Formula  Symmetry  Case  Theory  Remark  Result
a-(Bi2O3)0.353(PbO)0.496(Ga2O3)0.15  -  -  ML-r2SCAN+rVV10  a learned potential made the glass  modulus of elasticity 36.4 GPa
W(110) in contact with baryte-structured BaSO4(001)  -  -  ML-r2SCAN+rVV10  this method failed a lab check  separation work 0.61 J/m²
triclinic PdGeBr4  P-1, No. 2  -  ML-r2SCAN+rVV10  -  E_form -0.50 eV/atom
tetragonal Al2GeTe  I-42d, No. 122  -  ML-r2SCAN and r2SCAN+rVV10  -  ε∞ 10.1
tetragonal AgInGeTe4  I-4, No. 82  Te vacancy  ML-r2SCAN+rVV10 with HSE06 band edges  further charges may be stable  (+1/0) donor level above the valence band 0.17 eV
ScPd3(111) (Pm-3m)/K2S(111) (Fm-3m) junction  -  -  ML-r2SCAN+rVV10  this method failed a lab check  ideal work of separation (W_sep) 0.66 J/m²
KN3(112) (I4/mcm)/YOF(0001) (R-3m) junction  -  -  ML-r2SCAN+rVV10  this method failed a lab check  ideal work of separation (W_sep) 0.43 J/m²
tetragonal Zr2VAlN  P4/mmm, No. 123  (110) slab  ML-r²SCAN  -  E_vac − EF 3.19 eV
Hg0.125Zn0.8125Mg0.0625Se–AlP heterointerface, strained to GaAs (001)  -  -  ML-HSE06 + SOC  this method failed a lab check  conduction band offset of AlP with respect to Hg0.125Zn0.8125Mg0.0625Se -0.02 eV
(W,Yb)Ox-inserted amorphous SiO2/HfO2 at a cation dose of 10.9×10¹⁴ cm⁻² (50% W, 50% Yb)  -  -  ML-r²SCAN  a learned potential made the glass; this method failed a lab check; the HfO2 is largely crystalline  threshold voltage shift ΔVth -0.102 V
a-Ge37Si4Sb5Te10Se44  -  -  ML-HSE06  a learned potential made the glass  predicted electronic gap not counting tail states 1.77 eV
In0.625Al0.3125Ga0.0625As/In0.8125Al0.0625Ga0.125As0.5P0.5 on GaAs(110)  -  -  ML-HSE06 + SOC  this method failed a lab check  conduction band offset of In0.8125Al0.0625Ga0.125As0.5P0.5 with respect to In0.625Al0.3125Ga0.0625As -0.07 eV
a-(Bi2O3)0.504(PbO)0.301(WO3)0.195  -  -  ML-r2SCAN with HSE06's shift  a learned potential made the glass; this method failed a lab check  predicted Tauc bandgap Eg 3.14 eV
Sr3Mn2O7  I4/mmm  -  ML-r²SCAN  without LO-TO splitting  highest phonon wavenumber at q = 0 (without LO–TO splitting) 629 1/cm
tetragonal Pd17Tl7  P4/mmm, No. 123  (111) slab  ML-r²SCAN  -  E_vac − EF 4.36 eV
P42/mnm GeO2(101) on P42/mnm SnO2(100)  -  -  ML-r2SCAN+rVV10  this method failed a lab check  ideal work of separation (W_sep) 2.87 J/m²
MoSi2(001) (I4/mmm)/SiO2(10-10) (P3_221) junction, coincidence cell 3  -  -  ML-r2SCAN+rVV10  this method failed a lab check  ideal work of separation (W_sep) 2.60 J/m²
Cu(111) on KBr(001) (rock salt structure)  -  -  ML-r2SCAN+rVV10  this method failed a lab check  separation work 0.42 J/m²
InAsSb (Sb fraction 0.0625)–In0.3125Al0.5Ga0.1875Sb heterointerface, strained to InAs (001)  -  -  ML-HSE06 + SOC  this method failed a lab check  conduction band offset of In0.3125Al0.5Ga0.1875Sb with respect to InAs0.9375Sb0.0625 1.32 eV
1L SnSe on a Nb2CS2 electrode  -  -  ML-r2SCAN+rVV10  -  unrelaxed W_sep 0.43 J/m²
tetragonal La2Ag2O2TeS  P4mm, No. 99  -  ML-r²SCAN  -  ε∞ 6.96
MoY on amorphous HfO2 with 7 O/nm² between them  -  -  ML-r²SCAN  a learned potential made the glass  rigid work of separation 3.38 J/m²
In0.1875Al0.6875Ga0.125N–InAlN (In fraction 0.1875) heterointerface, strained to GaN (0001)  -  -  ML-HSE06 + SOC  this method failed a lab check  valence band offset of In0.1875Al0.6875Ga0.125N with respect to In0.1875Al0.8125N 0.02 eV
cubic Au32TeS15  P-43m, No. 215  -  ML-r²SCAN  -  electron effective mass m* 0.41 m_e